Mo2CrGe (space group Ama2) | ML-DFT (r2SCAN) | Drude plasma frequency: 4.23 eV